Q: What does ML-r2SCAN meta-GGA give for amorphous Si72La21Y7 oxynitride with 36% N (remark: a learned potential made the glass)?
A: The estimated gap with tail states is 3.3 eV.

Q: What does ML-HSE06 hybrid DFT give for a-Sb<sub>12</sub>As<sub>7</sub>Se<sub>57</sub>Te<sub>24</sub> (remark: a learned potential made the glass)?
A: The estimated gap without tail states is 1.5 eV.

Task: estimate the ML-r2SCAN meta-GGA result for a-Si<sub>0.7</sub>La<sub>0.3</sub>O<sub>1.044</sub>N<sub>0.538</sub> (remark: a learned potential made the glass).
Answer: estimated gap with tail states 3.3 eV

Task: estimate the ML-HSE06 hybrid DFT result for a-As<sub>26</sub>Ge<sub>19</sub>Te<sub>29</sub>Se<sub>26</sub> (remark: a learned potential made the glass).
Answer: estimated gap without tail states 1.6 eV

Q: What does ML-r2SCAN meta-GGA give for a-La<sub>0.54</sub>Si<sub>0.43</sub>Ti<sub>0.03</sub>O<sub>1.483</sub>N<sub>0.165</sub> (remark: a learned potential made the glass)?
A: The estimated gap with tail states is 3.5 eV.

Task: estimate the ML-r2SCAN meta-GGA result for amorphous 55.3SrO-17.6Y<sub>2</sub>O<sub>3</sub>-21.2SiO<sub>2</sub>-5.9TiO<sub>2</sub> (mol%) (remark: a learned potential made the glass).
Answer: estimated gap with tail states 3.7 eV

Q: What does ML-HSE06 hybrid DFT give for amorphous Si58Al39Ta3 oxide (remark: a learned potential made the glass)?
A: The estimated gap with tail states is 5.7 eV.

Q: What does ML-r2SCAN meta-GGA give for amorphous 26.6Al<sub>2</sub>O<sub>3</sub>-43.8TeO<sub>2</sub>-17.2Ta<sub>2</sub>O<sub>5</sub>-12.5Sc<sub>2</sub>O<sub>3</sub> (mol%) (remark: a learned potential made the glass)?
A: The estimated gap with tail states is 3.2 eV.

Task: estimate the ML-HSE06 hybrid DFT result for a-Sb<sub>18</sub>Si<sub>6</sub>Se<sub>64</sub>Te<sub>12</sub> (remark: a learned potential made the glass).
Answer: estimated gap without tail states 1.6 eV

Task: estimate the ML-HSE06 hybrid DFT result for amorphous S62Mg38 oxynitride with 40% N (remark: a learned potential made the glass).
Answer: estimated gap with tail states 4.1 eV

Q: What does ML-HSE06 hybrid DFT give for amorphous Si72Mg20Al8 oxide (remark: a learned potential made the glass)?
A: The estimated gap with tail states is 5.6 eV.

Task: estimate the ML-r2SCAN meta-GGA result for amorphous 74SrO-26SiO<sub>2</sub> (mol%) (remark: a learned potential made the glass).
Answer: estimated gap with tail states 3.5 eV